Estimated by a model fitted to DFT

magnesium titanate (10−14)–rhenium (0001) interface by ML-estimated r2SCAN+rVV10 (remark: this method failed a lab check: a work of adhesion's change between two substrates) → work of separation 1.42 J/m²
Fddd TiSi2(111) on P-6m2 GaSe(0001) by ML-estimated r2SCAN+rVV10 (remark: this method failed a lab check: work of separation) → work of separation 0.29 J/m²
lanthanum aluminate (10−10)–yttrium (0001) interface by ML-estimated r2SCAN+rVV10 (remark: this method failed a lab check: a work of adhesion's change between two substrates) → work of separation 1.91 J/m²
tetragonal Mo5Ge3 (110) with a cubic LaNi2 (110) overlayer by ML-estimated r2SCAN+rVV10 → work of separation 3.35 J/m²
zinc blende-structured boron nitride (110)–platinum (001) interface by ML-estimated r2SCAN+rVV10 (remark: this method failed its lab check) → work of separation 1.84 J/m²
tetragonal dimolybdenum boride (101) with an orthorhombic palladium monogermanide (101) overlayer by ML-estimated r2SCAN+rVV10 → work of separation 3.59 J/m²
B-terminated ditungsten boride (001)–CuZn (110) interface by ML-estimated r2SCAN+rVV10 (remark: this method has passed no lab check, and failed one on pairs that react) → work of separation 2.99 J/m²
orthorhombic TaNi3 (001) with a cubic zirconium nitride (100) overlayer by ML-estimated r2SCAN+rVV10 → work of separation 2.97 J/m²
cubic rubidium oxide (110) with a tetragonal tin dioxide (110) overlayer by ML-estimated r2SCAN+rVV10 → work of separation 1.65 J/m²
Fm-3m LuS(100) on Pm-3m BaZrO3(100) by ML-estimated r2SCAN+rVV10 (remark: this method failed a lab check: work of separation) → work of separation 1 J/m²
orthorhombic strontium hydride (100) with a cubic zinc sulfide (110) overlayer by ML-estimated r2SCAN+rVV10 → work of separation 1.08 J/m²
cubic sodium iodide (100) with a cubic sodium chloride (100) overlayer by ML-estimated r2SCAN+rVV10 → work of separation 0.18 J/m²
P4/mbm Mo3B2(100) on Fm-3m TiN(100) by ML-estimated r2SCAN+rVV10 → work of separation 3.58 J/m²
tetragonal dimolybdenum boride (001) with a tetragonal TaNi2 (001) overlayer by ML-estimated r2SCAN+rVV10 → work of separation 4.87 J/m²
orthorhombic dicalcium silicate (010) with a monoclinic niobium pentoxide (100) overlayer by ML-estimated r2SCAN+rVV10 → work of separation 1.58 J/m²
rhombohedral diyttrium carbide (10-14) with a cubic TmIn3 (100) overlayer by ML-estimated r2SCAN+rVV10 → work of separation 1.96 J/m²